Surrogate-model predictions

When Pm-3m NbRh₃(100) deposited on Pa-3 PdAs₂(110) is calculated with ML-r2SCAN+rVV10, the separation work is 3.24 J/m². We ran ML-r2SCAN+rVV10 on P6₃/mcm Hf₅Al₃N(10-10) deposited on P6₃/mmc Ti₂AlN(0001) and found that its separation work is 4.08 J/m². When Ama2 Sr2SnS4(100) on F-43m TiNiSn(110) is calculated with ML-r2SCAN+rVV10, the separation work is 1.52 J/m². We ran ML-r2SCAN+rVV10 on P63/mcm Hf5Ge3(10-10) on Pm-3m NdHg(110) and found that its separation work is 2.78 J/m².